Learned estimates of DFT results for known or invented materials:

We ran ML-r2SCAN+rVV10 on amorphous As32Te52Se16 (remark: a learned potential made the glass) and found that its mass density ρ_m is 5.25 g/cc. We ran ML-HSE06+SOC on the AlSb/In0.5625Al0.4375As heterojunction on GaAs(001) (remark: this method failed a lab check) and found that its VBO (first layer relative to the second layer) is 0.78 eV. We ran ML-r2SCAN on ZnO(000-1) contacted by Tl and found that its interfacial energy is 0.92 J/m². We ran ML-r2SCAN+rVV10 with HSE06 band edges on a film of SrMnO3(110) on RuAl2(111) and found that its VBO (film relative to the substrate) is -2.16 eV. When ThSe2 (P-3m1) is calculated with ML-r2SCAN+rVV10, the hole effective mass m_p* is 1.02 m_e. When Zn3Co3SnPdPt16 (P4/mmm) is calculated with ML-r2SCAN, the bulk modulus B_0 is 227 GPa. When a neutral missing O atom in TiO2 (P42/mnm) (O-rich chemical potentials) is calculated with ML-HSE06, the formation energy E_f is 5.20 eV. When PtAs2O6 (Pmna) is calculated with ML-r2SCAN, the high-frequency dielectric constant ε_∞ is 3.52. We ran ML-r2SCAN on the Th4Al5Fe14GeC6(111) surface (Pm-3m) and found that its surface energy γ is 1.84 J/m². We ran ML-r2SCAN on an isolated Al solute atom in La (P6/mmm) and found that its heat of solution with respect to the pure elemental solute is -0.66 eV. We ran ML-r2SCAN with HSE06's shift on a-Ge0.35As0.13Te0.2Se0.32 (remark: a learned potential made the glass; this method failed a lab check) and found that its estimated band gap energy by the Tauc method is 0.82 eV. We ran ML-r2SCAN+rVV10 with HSE06 band edges on ZrO2(210) (polar orthorhombic hafnia structure) covered by W(110) and found that its n-SBH is 1.70 eV.